Values estimated by a neural network for materials that may not exist (not first-principles results).

Y15Sn3Ru13Rh (R3) | ML-r²SCAN | CIE L* 73.5
K2CeZn3Ga4Ni4Pt4 (P3m1) | ML-r2SCAN+rVV10 | CIE L* 78.6
LaRhZn6 (P4/mmm) | ML-r²SCAN | CIE L* 83.5
Ca2Ir4Zn3Ge (P-4m2) | ML-r²SCAN | CIE L* 81.4
La2Pd4HfAs3 (P-4m2) | ML-r²SCAN | CIE L* 72.5
HfNb2Pd (P4mm) | ML-r²SCAN | CIE L* 83.3
Mg5ScSi4 (P4/m) | ML-r²SCAN | CIE L* 78.1
Ba3InSn2Pd4Rh2 (Fmm2) | ML-r2SCAN+rVV10 | CIE L* 75.6